# Machine-learning estimates for materials that may not exist (not calculations)

Q: What does ML-r²SCAN with HSE06 band edges give for Mo2N deposited on Si(110), with interfacial O (remark: this method failed a lab check)?
A: The electron barrier is 0.52 eV.

Q: What does ML-r²SCAN with HSE06 band edges give for RhGe on Ge(110) (remark: this method failed a lab check)?
A: The electron barrier is 0.64 eV.

Q: What does ML-r²SCAN with HSE06 band edges give for PdGa5 on GaN(10-10) (remark: this method failed a lab check)?
A: The electron barrier is 1.08 eV.

Task: estimate the ML-r²SCAN with HSE06 band edges result for FeGe deposited on c-BN(110) (remark: this method failed a lab check).
Answer: electron barrier 2.81 eV

Task: estimate the ML-r²SCAN with HSE06 band edges result for WC on AlSb(001) (remark: this method failed a lab check).
Answer: electron barrier 0.91 eV

Q: What does ML-r²SCAN with HSE06 band edges give for VPd3 deposited on ZnO(10-10) (remark: this method failed a lab check)?
A: The electron barrier is -0.13 eV.

Q: What does ML-r²SCAN with HSE06 band edges give for ZrSi on N-terminated diamond(111) (remark: this method failed a lab check)?
A: The electron barrier is 1.77 eV.

Task: estimate the ML-r²SCAN with HSE06 band edges result for Zr3Cu4Si2 deposited on 4H-SiC(000-1) (remark: this method failed a lab check).
Answer: electron barrier 0.87 eV